| Formula | Space group | Functional | Bulk modulus [GPa] |
|---|---|---|---|
| monoclinic CuLiCO3 | No. 14 | ML-r²SCAN | 49.4 |
| tetragonal Al3CuCsSi | No. 129 | ML-r²SCAN+rVV10 | 33.4 |
| Zn32Ta15SbO72 | P3 | ML-r²SCAN | 168 |
| tetragonal Cu11ZnAl2Mn4Ti6 | No. 123 | ML-r²SCAN | 130 |
| hexagonal Ga6Pd4Y | No. 187 | ML-r²SCAN | 123 |
| monoclinic GaSn2ZnAgO6 | No. 10 | ML-r²SCAN | 129 |
| Cr2Ni3P | P63/mmc | ML-r²SCAN | 181 |
| triclinic Al2Sc8Hf3Se3O18 | No. 2 | ML-r²SCAN+D4 | 132 |
| orthorhombic NbYTh2Ge2 | No. 71 | ML-GGA-PBEsol | 93 |
| tetragonal Ni5MnAs | No. 123 | ML-r²SCAN | 176 |
| tetragonal AgGaZnBeTe4 | No. 122 | ML-r²SCAN | 50.1 |
| rhombohedral Al3AgZr2 | No. 166 | ML-r²SCAN | 122 |
| Mn6O2C | P-31m | ML-r²SCAN | 113 |
| La4AlSi3 | Pmm2 | ML-r²SCAN | 64 |
| Na2Ni5Ag3P10Se30 | Cm | ML-r²SCAN+rVV10 | 25.8 |
| triclinic Mn6Mg4Ca3Sr2C15N30 | No. 2 | ML-r²SCAN+rVV10 | 74 |